Within ML-r²SCAN, crystalline Au3Cu on amorphous Al2O3 with 2 O/nm² between them (remark: a learned potential made the glass; this method failed a lab check) is found to have a Φ_m,eff of 5.88 eV. orthorhombic Cs₃Rb₂₁V₈Se₁₆S₁₆ (Fmm2) was studied in ML-r2SCAN+rVV10, where its electron effective mass m* equals 5.0 m_0.